None of the values below was calculated or measured; each is a machine-learned estimate of what the named method would yield. Some random noise has been added.

Evaluating the total binding energy for the vacancy-dopant cluster Sb3TeV in Si (remark: all defects neutral) with estimated HSE06 gives 7.7 eV.
Estimated HSE06 predicts the vacancy-dopant cluster binding energy (amount by which the neutral cluster lies below all its isolated neutral parts) for the PBV complex in silicon to be about 2.6 eV.
Note that the estimated HSE06 binding energy (cost of moving the two defects far apart, all species neutral) for an extra Zn atom between lattice sites directly beside the Hf-on-Ge substitution in SiGe, ordered as zinc blende (the real alloy is random) is 1.4 eV.
For a single vacancy as a nearest neighbour of Nb at an interstitial site in Ge (Fd-3m), we find the estimated HSE06 binding energy (drop in energy from two distant neutral defects to one neutral pair) to be 2.9 eV.
Evaluating the defect binding energy (pair and separate parts all uncharged, positive means bound) for one C atom in place of a host Ge atom as a nearest neighbour of substitutional Ni on the Si site in SiGe with estimated HSE06 gives about 0.4 eV.
The binding energy (drop in energy from two distant neutral defects to one neutral pair) that estimated HSE06 assigns to a defect pair in Ge with one Au atom in an interstitial position next to the S interstitial is about 0.62 eV.
Within the estimated HSE06 approximation, the pair binding energy (neutral charge states, negative if unbound) for substitutional La on the Si site and Na at an interstitial site side by side in SiGe, ordered as zinc blende (the real alloy is random) takes the value 2.1 eV.
With the estimated HSE06 functional, the defect-pair binding energy (all species neutral, positive for attraction) for the Sb-on-Ge substitution as a nearest neighbour of the Co_Ge substitutional defect in SiGe (F-43m) works out to 1.2 eV.
Using estimated HSE06, we find that the pair stabilization energy (energy saved by combining two neutral defects into a neutral complex) for germanium with interstitial Au sitting right next to Ni at a site normally held by Ge is 1.38 eV.
Estimated defect-pair binding energy for SiGe, ordered as zinc blende (the real alloy is random) containing interstitial H and La occupying one Si site as nearest neighbours (remark: all defects neutral) (estimated HSE06): 2.39 eV.
Here the neutral complex binding energy for the vanadium-on-Ge substitution with an interstitial Cr atom as its nearest neighbour in SiGe is given by estimated HSE06 as 1.6 eV.
Property: pairing energy (isolated neutral defects minus neutral pair, positive if bound); system: substitutional Ti as a nearest neighbour of the Au_i defect in germanium; estimated HSE06 value: about 2.1 eV.
